Approximate values from a learned model for materials that may not exist (not first-principles results)

Calculations on the Ti3Pt–amorphous SiO2 interface with ML-r²SCAN (remark: a learned potential made the glass) yield a work of separation with slabs frozen at the interface geometry of 2.79 J m-2. Calculations on the OsCu–amorphous Al2O3 interface with ML-r²SCAN (remark: a learned potential made the glass) yield a work of separation with slabs frozen at the interface geometry of 1.30 J m-2. With ML-r²SCAN, we obtain for tetragonal Hg4CuTe4S (#82) an estimated electronic band gap of 0.00 eV. Calculations on a PdCoO2 contact on 4H-SiC(0001) with ML-r²SCAN yield an interface energy E_int of -3.76 J m-2.